# Properties predicted by machine learning (not first-principles results)

Compound; Symmetry; Functional; Result
P impurity in HCP Co at T = 900 K; -; ML-r2SCAN meta-GGA; free energy change per solute atom on segregation from the bulk to grain boundaries -0.75 eV
InSbSe3(100) slab; Pnma; ML-r2SCAN+rVV10; surface energy 0.25 J/m^2